Rough figures, taken from calculations and perturbed at random.

Approximate hybrid DFT (HSE06) predicts the binding energy (positive if they attract) (v_O(+2) + H_i(+1) → v_O–H_i(+3)) for the (H$_{\mathrm{i}}$–V$_{\mathrm{O}}$) defect complex in o-HfO$_2$ (Pca2$_1$) to be about 0.00 eV.
The entry for Se substituting for Ge at the interface between GaAs and the Ge(110) substrate (at a coverage of 1.46 × 10¹⁴ atoms cm⁻²) records the approximate DFT (r2SCAN) energy relative to the main interface site (in place of Ge, in the fourth atomic layer of Ge) as 0.26 eV.
Entry for diffusion of niobium-site germanium via niobium vacancies in bcc Nb: approximate DFT (r2SCAN) vacancy formation energy = about 2.9 eV.
What does approximate DFT (r2SCAN) give for the segregation energy per defect of a Σ5(310) GB in Cu with Si substituted at the compressed site? about -0.3 eV.
The predicted activation energy of diffusion for diffusion of platinum-site cobalt via platinum vacancies in fcc Pt (remark: In r2SCAN the guest polarises the host, so that the supercell has 24 Bohr magnetons at the lowest form, and 20 at the saddle; The program warned of saddle_point at the lowest form or on the highest hop, so an electronic state may not be the lowest), using approximate DFT (r2SCAN), is 2.21 eV.
[approximate DFT (r2SCAN)] The segregation energy (from the interior of In0.25Ga0.75As) for B in place of Ga or In at the interface of In0.25Ga0.75As on GaAs(001) (0.78×10¹⁴ per cm²) is about 0.10 eV.
Based on approximate r2SCAN (VASP, relaxed), the segregation energy from the bulk for substitutional As on Si site 8 (7 Ti and 1 Si neighbors) in the film of the amorphous Ti$_{0.50}$Si$_{0.50}$/Si contact (sample 1) is estimated at -1.07 eV.
The electron barrier from the lower sheet into the upper that approximate r2SCAN+rVV10 with HSE06 band edges assigns to 1L-MoSi$_2$N$_4$/1L-WSTe is about -0.64 eV.
We consider the Ge/Si(110) heterojunction with Cu incorporated interstitially at the interface (at a coverage of 1.59 × 10¹⁴ atoms cm⁻²) (remark: another sort of site lies lower), for which the approximate hybrid DFT (HSE06) energy relative to the main interface site (in place of Ge, in the second atomic layer of Ge) is about 0.08 eV.
The approximate r2SCAN (VASP, relaxed) shift of the electron barrier for substitutional As on Si site 7 (5 Ti and 3 Si neighbors) in the film of the amorphous Ti$_{0.50}$Si$_{0.50}$/Si contact (sample 11) is about 0.0 eV.
Approximate DFT (r2SCAN) | a Σ27(115) grain boundary in Rh with O in hole 1 | segregation energy per defect | about -1.71 eV
The approximate hybrid DFT (HSE06) result for the transition level above valence band (+2/0) of the (Sn$_{\mathrm{Ga}}$–O$_{\mathrm{N}}$) defect complex in α-GaN is about 2.21 eV.
Method: approximate DFT (r2SCAN); property: metastable transition level above valence band (-3/-4); structure: the (W$_{\mathrm{Hf}}$–La$_{\mathrm{Hf}}$) defect complex in monoclinic HfO$_2$ (remark: some electrons of La_Hf–W_Hf(-4) may be the host's own); value: about 4.93 eV.
Turning to a hexagonal Mg(10$\bar{1}$0)/orthorhombic ZnSiN$_2$(100) stack (remark: this method failed a lab check: a barrier's change between two metals on one substrate), the approximate r2SCAN+rVV10 with HSE06 band edges hole barrier amounts to 2.10 eV.
At the approximate r2SCAN+rVV10 with HSE06 band edges level, the valence offset (film less substrate) for tetragonal ZrO$_2$(100) on cubic ScAuSn(110) is -4.8 eV.
For reference, the approximate hybrid DFT (HSE06) binding energy (positive if they attract) (between neutral defects) for the (Sc$_{\mathrm{Si}}$–Ga$_{\mathrm{Si}}$) defect complex in 4H-SiC (P6$_3$mc) is about 0.52 eV.
The approximate DFT (r2SCAN) value of the migration barrier (in all three dimensions) for H migration by the interstitial mechanism in Y2O3 (Ia-3, bixbyite, charge -1) (remark: The lowest form's or the saddle's largest moves, in the smaller cell and then in HSE06, add up to over 0.8 Å, so HSE06's value is less sure) is 1.9 eV.
The work of separation obtained with approximate r2SCAN+rVV10 for CuPd(110) deposited on TiO$_2$(001) (brookite structure) (remark: this method failed a lab check: a work of adhesion's change between two substrates) is 1.44 J/m².
